Rough figures, taken from calculations and perturbed at random

Formula; System; Theory; Remark; Binding energy for Sr_Hf(0) + Ti_Hf(0) → Sr_Hf–Ti_Hf(0) [eV]
polar orthorhombic HfO2; one Ti atom in place of a host Hf atom immediately neighbouring substitutional Sr on the Hf site; approximate HSE06; the host may rearrange around Sr_Hf–Ti_Hf(0); 0.32